β-(InxGa1−x)2O3 (x = 0.25)/β-Ga2O3 heterojunction, coherently strained to (010)-oriented β-Al0.75In0.5Ga0.75O3 by an ML model of a dielectric-dependent hybrid + SOC (remark: this method failed a lab check) → conduction band step from β-In0.5Ga1.5O3 to β-Ga2O3 0.39 eV
amorphous Ga65P24Sr11 oxide by ML-r2SCAN+rVV10 (remark: a learned potential made the glass) → density (d) 4.22 g/cm³